Compound & Symmetry & Case & Method & Remark & Result \\
\hline
LiBaBS$_3$ & P2$_1$/c, no. 14 & - & ML-DFT-r2SCAN & - & estimated energy gap 2.7 eV \\
stack of two Mg$_2$AsTe$_2$ monolayers & - & - & ML-r2SCAN+rVV10 & this method failed a lab check & work of separation 0.28 J m⁻² \\
Ba2Cu(SeO3)3 & P-1 & - & ML-r2SCAN and HSE06 & - & ε$_s$ 9 \\
Ti2AlN on diamond(110) & - & - & ML-DFT-r2SCAN & - & interface energy per unit area 1.7 J m⁻² \\
(110) AlCoPd$_2$ surface & I4/mmm, no. 139 & - & ML-RPBE & - & RPBE ΔE$_{ads}$(*H) -0.3 eV \\
Er2MgSe4 & Fd-3m & Cr on Er's site & ML-DFT-HSE06 & further charges may be stable; 4f levels left out & (+/0) CTL above the VBM 0.0 eV \\
YNi/ZnSe(001) metal-semiconductor junction & - & - & ML-r2SCAN with HSE06 band edges & this method failed a lab check & n-type Schottky barrier 0.5 eV \\
Si$_{0.6}$Hf$_{0.4}$O$_{1.45}$N$_{0.36}$/1L MoS$_2$ insulator-semiconductor interface & - & - & ML-r2SCAN with hybrid band edges & a learned potential made the glass; this method failed a lab check & electron tunneling barrier 2.3 eV \\